Predictions of a model fitted to DFT for real and hypothetical materials (not calculations)

At the ML-r2SCAN with HSE06 band edges level, silicon on the iron site (SiFe) in rhombohedral LuFeO$_3$ in R$\bar{3}$c, no. 167 (under the most favorable growth conditions for the defect) (remark: further charges may be stable) shows a formation energy ΔE$_f$ with the Fermi level at the center of the bandgap of 0.50 eV.